Estimated by a model fitted to DFT

* film of GdSb(100) [Fm-3m] on KCl(100) [Fm-3m]: ML-estimated r²SCAN+rVV10 (remark: this method failed a lab check: work of separation) work of separation 0.7 J/m²
* film of LaOF(101) [P4/nmm] on Mg2Ge(110) [Fm-3m]: ML-estimated r²SCAN+rVV10 work of separation 0.9 J/m²
* film of Sr3SiO5(110) [P4/ncc] on Rb2Se(111) [Fm-3m]: ML-estimated r²SCAN+rVV10 work of separation 0.8 J/m²
* film of KF(100) [Fm-3m] on LaFeO3(100) [Pnma]: ML-estimated r²SCAN+rVV10 work of separation 0.5 J/m²
* film of TiN(100) [Fm-3m] on Li(111) [Im-3m]: ML-estimated r²SCAN+rVV10 work of separation 1.4 J/m²
* film of GeSe(100) [Pnma] on KErTe2(10-14) [R-3m]: ML-estimated r²SCAN+rVV10 work of separation 0.4 J/m²
* film of Pd2Ge(10-10) [P-62m] on Ir4Si5(10-1) [P21/m]: ML-estimated r²SCAN+rVV10 work of separation 3.3 J/m²
* Fm-3m TaC(100) on R-3m CaGa2As2(11-20): ML-estimated r²SCAN+rVV10 (remark: this method failed a lab check: work of separation) work of separation 1.1 J/m²
* Pnma NiSi(001) on Cmcm TaB(010): ML-estimated r²SCAN+rVV10 work of separation 4.5 J/m²
* film of YCu5(10-10) [P6/mmm] on NiGe(011) [Pnma]: ML-estimated r²SCAN+rVV10 work of separation 2.6 J/m²
* film of ScPt(111) [Pm-3m] on NaHoS2(10-14) [R-3m]: ML-estimated r²SCAN+rVV10 (remark: this method failed a lab check: work of separation) work of separation 1.3 J/m²
* Pm-3n V3Si(100) on Pm-3m CoAl(100): ML-estimated r²SCAN+rVV10 work of separation 5.8 J/m²
* P4/mmm MnIr(101) on Pm-3m NbIr3(100): ML-estimated r²SCAN+rVV10 work of separation 5.2 J/m²
* film of KLaO2(10-14) [R-3m] on K2S3(010) [Cmc21]: ML-estimated r²SCAN+rVV10 work of separation 0.6 J/m²
* P-3m1 SiTe2(01-11) on P-3m1 Sb2Te(0001): ML-estimated r²SCAN+rVV10 work of separation 0.2 J/m²
* P63/mmc CuS(0001) on P63/mcm Ti5Si3(0001): ML-estimated r²SCAN+rVV10 work of separation 4 J/m²
* film of B13C2(01-12) [R-3m] on BiO2(100) [C2/c]: ML-estimated r²SCAN+rVV10 (remark: this method failed a lab check: work of separation) work of separation 3.9 J/m²
* film of HfGe2(010) [Cmcm] on BaO(100) [Fm-3m]: ML-estimated r²SCAN+rVV10 (remark: this method failed a lab check: work of separation) work of separation 1.9 J/m²
* film of LiC(011) [Immm] on Si2N2O(110) [Cmc21]: ML-estimated r²SCAN+rVV10 work of separation 1.9 J/m²
* Ce(111)/B-terminated ReB2(0001): ML-estimated r²SCAN+rVV10 (remark: this method has passed no lab check, and failed one on pairs that react) work of separation 3.7 J/m²
* film of LaSn3(110) [Pm-3m] on LaMg3(110) [Fm-3m]: ML-estimated r²SCAN+rVV10 work of separation 1.8 J/m²
* film of NiSb(10-10) [P63/mmc] on GeF2(100) [P212121]: ML-estimated r²SCAN+rVV10 (remark: this method failed a lab check: work of separation) work of separation 0.5 J/m²
* P63mc AlN(10-10) on P4/mmm K2PdCl4(111): ML-estimated r²SCAN+rVV10 work of separation 0.5 J/m²
* film of Y3TaO7(110) [C2221] on LuNbO4(22-1) [C2/c]: ML-estimated r²SCAN+rVV10 work of separation 2.9 J/m²
* Fd-3m LaRh2(111) on Pm-3m TbHg(110): ML-estimated r²SCAN+rVV10 work of separation 2.5 J/m²
* film of BaCu2Se2(100) [Pnma] on KTaO3(110) [Pm-3m]: ML-estimated r²SCAN+rVV10 work of separation 1.4 J/m²
* film of AlAs(100) [F-43m] on ZnGa2Se4(100) [I-4]: ML-estimated r²SCAN+rVV10 work of separation 1.4 J/m²
* film of NiMnSb(100) [F-43m] on MoO2(100) [P42/mnm]: ML-estimated r²SCAN+rVV10 work of separation 1.8 J/m²
* film of TaN(11-20) [P-62m] on NbRh3(111) [Pm-3m]: ML-estimated r²SCAN+rVV10 work of separation 3.1 J/m²
* TiAl(101) on GeO2(100) (rutile structure): ML-estimated r²SCAN+rVV10 (remark: this method failed a lab check: a work of adhesion's change between two substrates) work of separation 3.5 J/m²
* film of Rb2PtCl6(110) [Fm-3m] on InSe(0001) [P63/mmc]: ML-estimated r²SCAN+rVV10 work of separation 0.1 J/m²
* film of WSe2(0001) [P63/mmc] on KBiS2(11-20) [R-3m]: ML-estimated r²SCAN+rVV10 work of separation 0.3 J/m²